These calculated values have been blurred a little, so none is exact

Within approximate HSE06, a complex of Ge on the Y sublattice and the O vacancy at nearest-neighbour separation in cubic Y2O3 (Ia-3) is found to have a complex binding energy, Ge_Y(-1) + v_O(0) → Ge_Y–v_O(-1) of 1.27 eV.
Substitutional F on the O sublattice paired with S replacing an O atom in m-HfO2 was studied in approximate HSE06 (remark: F_O–S_O(+5) may not be converged; a level of F_O–S_O may be missing), where its binding energy (positive if they attract) (F_O(+1) + S_O(+4) → F_O–S_O(+5)) equals -0.66 eV.
Within approximate HSE06, Hf on In's site next to a vacancy of Zn in InGaZnO4 (P2/m) (an ordered alloy) (remark: the host may rearrange around Hf_In–v_Zn(+2); a lower state of Hf_In–v_Zn(+2) may be missing; the host may rearrange around v_Zn(+1); a lower state of v_Zn(+1) may be missing) is found to have an equilibrium binding energy at the valence band's top of -0.42 eV.
The As_Ge-C_Ge complex in diamond-cubic Ge (Fd-3m) was studied in approximate HSE06, where its defect-pair binding energy for As_Ge(+1) + C_Ge(0) → As_Ge–C_Ge(+1) equals -0.49 eV.
The 1NN complex of a single N atom replacing C with the S_C substitutional defect in 4H-SiC was studied in approximate HSE06, where its pair binding energy at total charge 0 equals 0.31 eV.
Cl on O's site next to Y on Al's site in α-Al2O3 was studied in approximate HSE06, where its E_B (neutral) equals 0.64 eV.
Within approximate HSE06, aluminum in place of one titanium atom next to a missing oxygen atom in anatase TiO2 is found to have a binding energy at E_F = the conduction band's bottom of 0.58 eV.
Within approximate HSE06, a single Fe atom replacing Ga next to one Al atom in place of a host Ga atom in wurtzite GaN (P63mc) is found to have a binding energy with pair and constituents neutral of 0.15 eV.
Within approximate HSE06, C on the O sublattice next to the Al-on-In substitution in bixbyite In2O3 (remark: Al_In–C_O(+6) may not be converged; C_O(+6) may not be converged) is found to have a binding energy at E_F = the host's own trapped hole's level of 0.98 eV.
The nearest-neighbour configuration of the Y-on-Hf substitution and the F-on-O substitution in Hf0.5Zr0.5O2 in hafnia's polar orthorhombic form, with Hf and Zr in alternate (001) planes was studied in approximate HSE06, where its binding energy with pair and constituents neutral equals 4.64 eV.
Within approximate HSE06, a nearest-neighbor pair of a Sb atom occupying a Si site and B replacing a Si atom in zinc-blende SiGe (F-43m) (an ordered alloy) (remark: B_Si(-1) can rearrange into a lower defect) is found to have a binding energy (positive if they attract) (B_Si(-1) + Sb_Si(+1) → B_Si–Sb_Si(0)) of 0.1 eV.
Within approximate HSE06, substitutional N on the O sublattice paired with a V_Sc vacancy in cubic Sc2O3 (Ia-3) is found to have a binding energy of the +1 complex of 5.08 eV.